Estimates for ideal, clean interfaces

Calculations on a film of I4$_{1}$/amd MoB(001) on C2/c SrAl$_{4}$O$_{7}$(001) with ML-predicted r2SCAN+rVV10 (remark: this method failed a lab check: work of separation) yield a work of separation of 1.7 J/m².